Approximate values from a learned model for known or invented materials

When Li5Cu2Ni3Pd10(100) surface (P4/m) is calculated with ML-r²SCAN, the surface formation energy is 1.56 J/m^2.
When Pd3Hg5Te(010) surface (Ima2) is calculated with ML-r2SCAN+rVV10, the surface formation energy is 0.65 J/m^2.
We ran ML-r²SCAN on SrAlSiN3(001) surface (P21) and found that its surface formation energy is 1.64 J/m^2.
We ran ML-r2SCAN+rVV10 on Zn9Al4Te11(010) surface (Pm) and found that its surface formation energy is 0.49 J/m^2.